{"formula": "(1 0 0)-oriented Rb₃Se₄V surface", "sg": "P4̄3m", "case": "from the bulk band edges", "xc": "ML-HSE06", "E_vac − E_VBM [eV]": 4.7}
{"formula": "(0 0 1)-oriented AgKS surface", "sg": "Pnma", "case": "from the bulk band edges", "xc": "ML-HSE06", "E_vac − E_VBM [eV]": 4.5}